Predictions of a model fitted to DFT for known or invented materials (not simulated directly)

Calculations on Hf2TiSbAs3Pt4 (P-1) with ML-r2SCAN meta-GGA (remark: without LO-TO splitting) yield a highest Γ-point phonon frequency of 263 cm⁻¹.
Calculations on monoclinic Mg2Pb2As3P (C2) (temperature: 300) with ML-r²SCAN+rVV10 yield an average lattice thermal conductivity κ_L at room temperature without isotope scattering (Boltzmann transport equation, r2SCAN) of 6.4 W m⁻¹ K⁻¹.
Calculations on monoclinic SrAgRhF6 (P2_1) with ML-HSE06 hybrid DFT yield an electronic contribution to the dielectric constant of 2.59.
Calculations on Gd2Y2O4TeF2 (P21/c) with ML-r2SCAN meta-GGA yield an estimated E_g of 1.85 eV.
Calculations on amorphous As81Mg13Ti6 oxide with ML-r2SCAN meta-GGA (remark: a learned potential made the glass) yield an E_form of -2.02 eV atom⁻¹.
With ML-r²SCAN+rVV10, we obtain for amorphous Si67Ca33 oxynitride with 30% N (remark: a learned potential made the glass) a Young's modulus E of 99 GPa.
Calculations on trigonal (OH4)2SrF6 (P-3m1) with ML-r²SCAN+rVV10 yield a conduction-band effective mass of 0.56 m₀.
Calculations on amorphous SiAlSrON (17.7 at.% Si, 12.3 at.% Al, 11.1 at.% Sr, 46.5 at.% O and 12.4 at.% N) with an ML model of a learned potential yield a dens. of 3.26 g cm⁻³.
Calculations on MgMnZn11 (C2/m) with ML-r2SCAN meta-GGA yield a bare plasma frequency ω_pl of 3.91 eV.
With ML-r²SCAN and r²SCAN+rVV10, we obtain for rhombohedral ScSbS3 (R-3m) an electronic contribution to the dielectric constant of 9.4.
With ML-r2SCAN meta-GGA, we obtain for rhombohedral Y4O4ICl3 (R3m) an effective mass (holes) of 1.23 m₀.
Calculations on triclinic LaNbO3 (P1) with ML-r2SCAN meta-GGA yield an estimated E_g of 0.94 eV.
Calculations on orthorhombic SrAgAsO4 (Imma) with ML-r2SCAN meta-GGA yield a bulk modulus of 78 GPa.
Calculations on a trigonal Rh5CuIn6(01-15) slab (P-3m1) with ML-r2SCAN meta-GGA yield a surface energy γ of 1.18 J/m².
With ML-r2SCAN meta-GGA, we obtain for Ac4Be3O9 (P212121) a formation energy from the elements of -3.35 eV atom⁻¹.
With ML-r²SCAN+rVV10, we obtain for P6_3/mmc Ti2AlN(0001) on a P-3m1 BaMg2P2(0001) substrate (remark: this method failed a lab check) a work of separation (WoS) of 2.06 J/m².
With ML-r2SCAN meta-GGA, we obtain for amorphous C-B-H-Al (27 at.% B, 20 at.% H and 12 at.% Al, balance C, mass density 1.457 g cm⁻³) (remark: a learned potential made the glass) a total dielectric constant (electronic + ionic) of 7.46.
Calculations on tetragonal LaGaN2 (I-42d) with ML-HSE06 hybrid DFT yield an estimated E_g of 3.11 eV.
Calculations on amorphous tin lanthanum hafnium oxide (La/(Sn+La+Hf) = 0.29, Hf/(Sn+La+Hf) = 0.21) with ML-r²SCAN+rVV10 (remark: a learned potential made the glass) yield a dens. of 7.01 g cm⁻³.
With ML-r²SCAN+rVV10, we obtain for amorphous Ge23Te45Se22Ag10 (remark: a learned potential made the glass) a dens. of 5.57 g cm⁻³.
Calculations on amorphous AsTe4 with ML-r²SCAN+D3 (remark: a learned potential made the glass) yield an E_form of 0.12 eV atom⁻¹.
With ML-HSE06 with spin–orbit coupling, we obtain for the AlP/AlP0.5625As0.4375 heterojunction, coherently strained to (001)-oriented Si0.75Ge0.25 (remark: this method failed a lab check) a conduction band offset E_c(AlAs0.4375P0.5625) − E_c(AlP) of 0.15 eV.
Calculations on rhombohedral Ba2Pt6TiAs (R-3m) with ML-r2SCAN meta-GGA yield a bare plasma frequency ω_pl of 2.62 eV.
Calculations on orthorhombic Co20Ir3Ru2 (Imma) with ML-r2SCAN meta-GGA yield a bare plasma frequency ω_pl of 4.30 eV.